Properties predicted by machine learning for materials that may not exist (not simulated directly).

Formula	Method	Remark	W_sep (unrelaxed) [J m-2]
Sc3Au on amorphous Al2O3 with 2 O/nm² between them	ML-r2SCAN meta-GGA	a learned potential made the glass	3.7
Fe3Sn/a-HfO2 interface	ML-r2SCAN meta-GGA	a learned potential made the glass	0.5
Ru3Ga on amorphous HfO2	ML-r2SCAN meta-GGA	a learned potential made the glass	1.6
TiNb/a-ZrO2 interface	ML-r2SCAN meta-GGA	a learned potential made the glass	4.2
crystalline RuW/a-Al2O3 interface	ML-r2SCAN meta-GGA	a learned potential made the glass	2.4
WSi on amorphous HfSiO4	ML-r2SCAN meta-GGA	a learned potential made the glass	0.8
crystalline Ti3TaC4/a-Al2O3 interface	ML-r2SCAN meta-GGA	a learned potential made the glass	1.1
HfSi/a-Al2O3 interface, with 2 O/nm² at the interface	ML-r2SCAN meta-GGA	a learned potential made the glass	2.5